Estimated by a model fitted to DFT

We ran ML-estimated r2SCAN+rVV10 on cubic SrTiO3(110)/monoclinic HfSe3(101) and found that its ideal work of separation is 0.4 J m⁻². When rhombohedral PdCoO2(0001)/orthorhombic RuP2(010) is calculated with ML-estimated r2SCAN+rVV10 (remark: this method failed a lab check: work of separation), the ideal work of separation is 4.42 J m⁻². We ran ML-estimated r2SCAN+rVV10 on L12 NbRh3(100)/orthorhombic Pd2B(010) and found that its ideal work of separation is 3.99 J m⁻². When tetragonal Co2B(110)/monoclinic ZrTe3(10-1) is calculated with ML-estimated r2SCAN+rVV10, the ideal work of separation is 2.61 J m⁻².